Ti7CrSn24 [P4/mmm]
functional: ML-r2SCAN
shear modulus: 30 GPa

Zn2Si2As3P [C2], Ni on Si's site
functional: ML-HSE06
remark: further charges may be stable
transition level above valence band (0/-1): 0.3 eV

LiSc$_{2}$CoSbO$_{7}$ [#148]
functional: ML-r²SCAN+U+rVV10
formation energy: -2.6 eV per atom

Ba2ZrS4 [Pnma]
functional: ML-r²SCAN+rVV10
hole mass: 1.4 m_e

VPt in contact with GaSb(110)
functional: ML-r2SCAN
interface energy: 0.6 J/m²

amorphous Ca74La21Hf5 oxide
functional: ML-r²SCAN+rVV10
remark: a learned potential made the glass
Young's modulus: 72 GPa

amorphous Si77P16Al7 oxide
functional: ML-r2SCAN
remark: a learned potential made the glass
static dielectric constant: 4.0

CaAs$_{3}$ [#166]
functional: ML-PBEsol + spin-orbit coupling
resistivity at 300 K: 72 μΩ cm